Estimated by a model fitted to DFT

crystal, symmetry, case, functional, result
rutile titanium(IV) oxide, P42/mnm, H at an interstitial site paired with substitutional Ta on the Ti site, ML-estimated HSE06, pairing energy for neutral pair from neutral constituents (> 0 is attractive) 0.05 eV
monoclinic HfO2, P21/c, N on O's site next to Sc on Hf's site, ML-estimated HSE06, pairing energy for Fermi level at the host's own trapped hole's level (> 0 is attractive) 1.22 eV
4H-carborundum, -, N at an interstitial site paired with substitutional K on the Si site, ML-estimated HSE06, pairing energy for Fermi level at the valence band maximum (> 0 is attractive) 1.21 eV
gallium mononitride, -, Li at an interstitial site paired with substitutional O on the N site, surrogate HSE06, pairing energy for Fermi level at the valence band maximum (> 0 is attractive) -0.55 eV
diamond cubic Si, Fd-3m, interstitial Li next to interstitial Li, ML-predicted HSE06, pairing energy for Fermi level in the middle of the gap (> 0 is attractive) -0.39 eV
calcium difluoride, Fm-3m, substitutional Cl on the F site paired with substitutional Br on the F site, surrogate HSE06, pairing energy for neutral pair from neutral constituents (> 0 is attractive) 0.67 eV
α-aluminum(III) oxide, R-3c, substitutional Y on the Al site paired with substitutional Be on the Al site, ML-estimated HSE06, pairing energy for neutral pair from neutral constituents (> 0 is attractive) 0.51 eV
hafnium(IV) silicate, I41/amd, Co at an interstitial site paired with substitutional Nb on the Si site, ML-predicted HSE06, pairing energy for neutral pair from neutral constituents (> 0 is attractive) 1.43 eV